Machine-learning estimates, not calculations

Task: estimate the ML-predicted HSE06 result for the nearest-neighbour pair of Cr at an interstitial site and a vacancy on the O sublattice in low quartz (SiO2).
Answer: binding energy of the complex formed via v_O(+2) + Cr_i(+2) → v_O–Cr_i(+4) -2.39 eV

Q: What does estimated r2SCAN give for Na(i)^+1 in Y2O3 (bixbyite)?
A: The kinetic barrier to long-range diffusion is 1.27 eV.

Q: What does ML-predicted r2SCAN give for the +3 state of P atom at an interstitial site in GeO2 (α-quartz)?
A: The migration enthalpy is 1.53 eV.

Q: What does surrogate r2SCAN give for Na on Mo moving with a neighbouring V_Mo in bcc Mo?
A: The migration barrier is 1.58 eV.

Task: estimate the surrogate HSE06 result for interstitial K beside W replacing a Zr atom in monoclinic ZrO2 in P21/c.
Answer: binding energy (positive if they attract) (W_Zr(+2) + K_i(+1) → W_Zr–K_i(+3)) -0.11 eV

Q: What does estimated HSE06 give for Cd on W's site next to Zn on W's site in bulk 2H-WSe2 (remark: shallow levels aren't counted)?
A: The transition level above valence band (-1/-2) is 0.75 eV.

Task: estimate the ML-HSE06 result for a vacancy of In next to interstitial F in zinc-blende InP.
Answer: pair binding energy at total charge -2 0.9 eV

Task: estimate the ML-HSE06 result for the N_O-Co_i pair in monoclinic HfO2.
Answer: pair binding energy for a Fermi level at the conduction band's bottom 0.1 eV

Task: estimate the ML-predicted HSE06 result for selenium on the arsenic site beside arsenic replacing a boron atom in cubic BAs in F-43m.
Answer: binding energy when E_F lies at the conduction band's bottom 1.17 eV

Task: estimate the ML-HSE06 result for La on B's site next to Na on B's site in hexagonal BN (remark: shallow levels aren't counted).
Answer: +1/0 thermodynamic level (from VBM) 1.3 eV

Task: estimate the estimated r2SCAN result for the W interstitial, q = +4 in SiC in P63mc (4H).
Answer: migration energy 2.33 eV

Q: What does ML-predicted HSE06 give for the first-neighbour pair formed by Mg occupying one Al site and the P-on-Al substitution in rhombohedral LaAlO3?
A: The binding energy (positive if they attract) (Mg_Al(-1) + P_Al(+2) → Mg_Al–P_Al(+1)) is 0.44 eV.

Q: What does ML-r2SCAN give for Sn(i) carrying total charge 0 in AlAs in F-43m (zinc-blende)?
A: The activation energy for migration is 1.08 eV.

Q: What does ML-HSE06 give for the nearest-neighbour pair of substitutional F on the O site and interstitial Fe in monoclinic Ga2O3?
A: The binding energy (positive if they attract) (between neutral defects) is 0.15 eV.

Q: What does ML-estimated HSE06 give for an extra, interstitial C atom paired with a Cu interstitial in anatase TiO2 (remark: shallow levels aren't counted)?
A: The position of the +3/+1 level above the VBM is 3.24 eV.

Task: estimate the estimated HSE06 result for an empty N lattice site with Y occupying one Ga site as its nearest neighbour in α-GaN (remark: shallow levels aren't counted).
Answer: charge transition level (+2/+1) below the conduction band minimum 2.71 eV

Q: What does surrogate HSE06 give for a nearest-neighbor pair of substitutional P on the O sublattice and As on the Al site in θ-Al2O3?
A: The binding energy for As_Al(+2) + P_O(+1) → As_Al–P_O(+3) is 0.04 eV.

Task: estimate the ML-estimated HSE06 result for a complex of P on the C site and substitutional Ti on the C sublattice in diamond (C) (remark: shallow levels aren't counted).
Answer: +2/+1 thermodynamic level (from VBM) 0.14 eV

Task: estimate the ML-HSE06 result for substitutional Ag on the Ga sublattice paired with interstitial Cr in cubic GaP (remark: shallow levels aren't counted).
Answer: transition level for +1/0 relative to the VBM 0.1 eV

Q: What does ML-estimated r2SCAN give for mobile interstitial Au in charge state +1 in wurtzite BeO?
A: The diffusion barrier is 0.91 eV.

Q: What does ML-predicted HSE06 give for Br on Ge's site next to Mg on Ge's site in diamond-cubic Ge in Fd-3m (remark: shallow levels aren't counted)?
A: The CBM-referenced depth of ε(0/-1) is 0.11 eV.

Q: What does surrogate r2SCAN give for Ru on N moving with a neighbouring V_N in TaN in P-6m2 (WC-type)?
A: The migration energy is 4.88 eV.

Task: estimate the ML-HSE06 result for the Nb_Sc-Ni_Sc pair in cubic Sc2O3.
Answer: binding energy (positive if they attract) (Nb_Sc(+2) + Ni_Sc(0) → Nb_Sc–Ni_Sc(+2)) 0.21 eV

Task: estimate the ML-predicted HSE06 result for one Sr atom in place of a host In atom adjacent to the V_In defect in In0.5Ga0.5As, with In and Ga in alternate (001) planes (the real alloy is mostly random) (remark: shallow levels aren't counted).
Answer: energy of the 0/-1 transition below the conduction band bottom 0.32 eV

Task: estimate the estimated HSE06 result for a nearest-neighbor pair of an oxygen atom at an interstitial site and an iron interstitial in β-Si3N4 (remark: shallow levels aren't counted).
Answer: +1/0 ionization level above the VBM 1.66 eV

Task: estimate the ML-estimated HSE06 result for Ga on F's site next to interstitial Cl in fluorite CaF2 (remark: shallow levels aren't counted).
Answer: transition level above valence band (+1/0) 5.32 eV

Q: What does surrogate HSE06 give for a pair made of the Na interstitial and the vanadium interstitial in elemental silicon-I?
A: The binding energy for (Na_i–vanadium_i) (q = +2) from Na_i (q = +1) + vanadium_i (q = +1) (energy cost of separating the pair) is -0.06 eV.

Q: What does ML-predicted HSE06 give for a nearest-neighbor pair of an extra, interstitial chromium atom and lanthanum on the indium site in bixbyite In2O3 (remark: shallow levels aren't counted)?
A: The +1/0 level below the conduction band minimum is 0.04 eV.

Q: What does surrogate r2SCAN give for Ta_i, q = +2 in bulk 2H-WS2?
A: The migration enthalpy is 1.53 eV.

Q: What does ML-predicted HSE06 give for a complex of one P atom in place of a host Ge atom and In occupying one Ge site at nearest-neighbour separation in zinc-blende SiGe in F-43m (an ordered alloy)?
A: The binding energy (positive if they attract) (Fermi level at mid-gap) is 0.4 eV.

Task: estimate the surrogate r2SCAN result for Mn atom at an interstitial site carrying total charge +1 in rock-salt MgO.
Answer: migration enthalpy 0.46 eV

Q: What does ML-HSE06 give for a tin atom occupying a lanthanum site paired with a lanthanum vacancy in hexagonal La2O3?
A: The binding energy (positive if they attract) (Fermi level at mid-gap) is 0.66 eV.